1. film of Cu₃Au(111) on olivine-type BeAl₂O₄(100): ML-r²SCAN+rVV10 (remark: this method failed a lab check) work of separation (WoS) 1.46 J/m^2